{"formula": "K2Se3O6", "sg": "Pnma", "xc": "ML-r2SCAN", "hole eff. mass (c direction) [m_0]": 3.4}
{"formula": "Cs2SiSnGe2O7", "sg": "P-3m1, trigonal", "xc": "ML-r2SCAN", "hole eff. mass (c direction) [m_0]": 5.1}
{"formula": "CdAl4As4Se", "sg": "R3m", "xc": "ML-r2SCAN", "hole eff. mass (c direction) [m_0]": 3.8}
{"formula": "Ba6Ni5O15", "sg": "R32, rhombohedral", "xc": "ML-r²SCAN+U", "hole eff. mass (c direction) [m_0]": 11.1}
{"formula": "MgGa2N2", "sg": "R-3m, rhombohedral", "xc": "ML-r2SCAN", "hole eff. mass (c direction) [m_0]": 0.252}
{"formula": "FeSeBr", "sg": "P3m1, trigonal", "xc": "ML-r²SCAN+rVV10", "hole eff. mass (c direction) [m_0]": 5.6}
{"formula": "Lu2S2BrCl", "sg": "Pmm2, orthorhombic", "xc": "ML-r²SCAN+rVV10", "hole eff. mass (c direction) [m_0]": 6.4}
{"formula": "CsK3Bi4", "sg": "P63mc, hexagonal", "xc": "ML-r²SCAN+rVV10", "hole eff. mass (c direction) [m_0]": 0.83}